Machine-learning estimates, not calculations

crystal & method & remark & work of separation [J/m2] \\
\hline
LaSF(001) covered by ScNi2(111) & ML-r2SCAN+rVV10 & this method failed a lab check: work of separation & 1.77 \\
CoO-terminated PtCoO2(01−11) (delafossite structure) covered by Li(110) & ML-r2SCAN+rVV10 & this method has passed no lab check, and failed one on pairs that react & 2.66 \\
Sr3GaN3(0001) covered by CuS(0001) & ML-r2SCAN+rVV10 & this method failed a lab check: work of separation & 1.41 \\
Pm-3m TiTc(111) on Fm-3m ThN(100) & ML-r2SCAN+rVV10 & - & 3.41 \\
Fm-3m Au(111) on Cmcm ScGe2(010) & ML-r2SCAN+rVV10 & - & 2.48 \\
ZrPtGe(100) covered by Al(100) & ML-r2SCAN+rVV10 & - & 3.2 \\
RuAs2(101) covered by ZnIn2Te4(100) & ML-r2SCAN+rVV10 & - & 1.03 \\
ZrO2(001) (baddeleyite structure) covered by La(001) & ML-r2SCAN+rVV10 & this method failed a lab check: a work of adhesion's change between two substrates & 1.94 \\
MnPd(110) covered by Hf(10-11) & ML-r2SCAN+rVV10 & - & 3.85 \\
Y5Si3(10-10) covered by Ru(10-10) & ML-r2SCAN+rVV10 & - & 4.37 \\
Ca3SnO(100) covered by LiC(101) & ML-r2SCAN+rVV10 & - & 0.89 \\
Pnma BaCl2(001) on Pnma SrCaGe(001) & ML-r2SCAN+rVV10 & - & 0.91 \\
Pnma IrSi(101) on I4/mmm ZrAl3(001) & ML-r2SCAN+rVV10 & - & 3.22 \\
Ag2BaS2(0001) covered by KAgO(101) & ML-r2SCAN+rVV10 & - & 0.67 \\
Pd(111) covered by ScAl3(111) & ML-r2SCAN+rVV10 & - & 4.41 \\
P63/mmc Ti(0001) on P63/mmc Ti3AlC2(0001) & ML-r2SCAN+rVV10 & - & 4.38 \\